These calculated values have been blurred a little, so none is exact

crystal  symmetry  system  method  remark  result
wurtzite ZnO  -  vacant Zn site beside N on the O site  approximate HSE06  N_O–v_Zn can rearrange into a lower defect  binding energy when E_F lies at the conduction band's bottom -0.36 eV
crystalline InGaZnO4, with Ga and Zn ordered in rows  -  Sn substituting for In directly beside N at a site normally held by O  approximate HSE06  N_O–Sn_In(+5) may not be converged; N_O(+4) may not be converged  binding energy (positive if they attract) (N_O(+4) + Sn_In(+1) → N_O–Sn_In(+5)) -1.22 eV
tetragonal rutile SnO2  -  first-neighbour pair formed by a single Ga atom replacing Sn and the Sb-on-Sn substitution  approximate HSE06  -  thermodynamic +1/0 level above the valence band 0.2 eV
4H-SiC  -  complex of Ti replacing a Si atom and a H atom at an interstitial site  approximate HSE06  -  binding energy (positive if they attract) (Fermi level at mid-gap) 0.9 eV
polar orthorhombic HfO2  -  Sr_Hf substitution next to a H_i interstitial  approximate HSE06  -  E_B (neutral) 4 eV
rhombohedral LaAlO3  R-3c  N_O-Sr_La pair  approximate HSE06  -  energy lowering upon pairing, N_O(+4) + Sr_La(-1) → N_O–Sr_La(+3) 0.4 eV
zinc-blende GaAs  -  Si substituting for Ga paired with the V_Ga defect at nearest-neighbour distance  approximate HSE06  -  ε(-1/-2) above the valence band maximum 0.3 eV
diamond  -  first-neighbour pair formed by the Be-on-C substitution and one Be atom in place of a host C atom  approximate HSE06  -  ε(-1/-2) − E_V 1.84 eV